{"compound": "rhombohedral ClHRb2", "space_group": "R-3m", "method": "ML-r2SCAN+rVV10 shifted to the HSE06 gap", "estimated energy difference ΔE (absorption onset minus band gap) [eV]": 0.149}
{"compound": "orthorhombic B2O4Zn", "space_group": "Imma", "method": "ML-r²SCAN", "incompressibility K [GPa]": 200}
{"compound": "CuPd(110) on ZrC(001) (rock salt structure)", "method": "ML-r2SCAN+rVV10", "remark": "this method failed a lab check", "wetting angle [degrees]": 66}
{"compound": "tetragonal Be2OS", "space_group": "P4/nmm", "method": "ML-r²SCAN", "modulus of elasticity in tension [GPa]": 196}
{"compound": "triclinic B2F7Rb", "space_group": "P1", "method": "ML-r2SCAN shifted to the HSE06 gap", "direct-transition absorption coefficient α(589 nm) [per μm]": 0.0}
{"compound": "monoclinic Au10Co5Ir6Mn3Rh12", "space_group": "P2/m", "method": "ML-r²SCAN", "largest magnetic moment from the spin density integrated over an atomic sphere [Bohr magnetons]": 3.80}
{"compound": "tetragonal BiRuSr", "space_group": "P4/nmm", "method": "ML-r²SCAN", "unscreened Drude ħω_p [eV]": 2.72}
{"compound": "triclinic Cr2Ir4Mo5Zn15", "space_group": "P-1", "method": "ML-r²SCAN", "average acoustic velocity [km/s]": 2.88}